Task: estimate the ML-r2SCAN+rVV10 result for orthorhombic Ag2SO4(011)/cubic Co2FeAl(110) (remark: this method failed a lab check).
Answer: work of separation (WoS) 1.78 J/m²

Task: estimate the ML-DFT-r2SCAN result for the a-HfSiO4–Ti3Mg interface (remark: a learned potential made the glass).
Answer: unrelaxed work of separation 2.06 J/m²

Q: What does ML-DFT-r2SCAN give for a neutral O vacancy in Rb3SiNi3Mo2O11 (P-62m) (O-rich)?
A: The ΔEf is 4.64 eV.

Q: What does ML-DFT-HSE06 give for CaCu2Ga3 (Cmcm)?
A: The estimated bandgap is 0.00 eV.

Task: estimate the ML-DFT-r2SCAN result for tetragonal Ti3Co3Ni2PRh5 (I4/mcm).
Answer: shear modulus G 97 GPa

Q: What does ML-r2SCAN with hybrid band edges give for a-LuPrO3/4H-SiC (remark: a learned potential made the glass; this method failed a lab check; 4f levels left out)?
A: The conduction-edge offset (LuPrO3 relative to 4H-SiC) is -0.06 eV.

Task: estimate the ML-DFT-r2SCAN result for a (110) slab of cubic Ti3WC3N (Pm-3m).
Answer: surface formation energy 2.32 J/m²

Q: What does an ML model of a dielectric-dependent hybrid+SOC give for Sr0.5Pb0.5SnO3/La0.5Bi0.5InO3, (001) orientation, at the in-plane lattice constant of Ba0.5Sr0.5ZrO3 (remark: this method failed a lab check)?
A: The conduction band offset ΔEc (positive if lower in Sr0.5Pb0.5SnO3) is 1.19 eV.

Q: What does ML-r2SCAN+rVV10 with HSE06 band edges give for Ni(001) on a CaZrO3(001) substrate?
A: The Ec − EF at the interface is 1.85 eV.

Q: What does an ML model of a dielectric-dependent hybrid+SOC give for Sr0.5Pb0.5TiO3/PbHfO3, (001) orientation, at the in-plane lattice constant of BaTiO3 (remark: this method failed a lab check)?
A: The valence band offset ΔEv (positive if lower in PbHfO3) is 0.25 eV.

Q: What does ML-r2SCAN+D3 give for amorphous Ge9As35Se56 (remark: a learned potential made the glass)?
A: The estimated band gap excluding tail states is 1.74 eV.

Q: What does ML-HSE06+SOC give for ZnCdS (Zn fraction 0.5625)/CdMgS (Cd fraction 0.125), (001) orientation, at the in-plane lattice constant of ZnSe (remark: this method failed a lab check)?
A: The conduction band offset ΔEc (positive if lower in Zn0.5625Cd0.4375S) is 0.68 eV.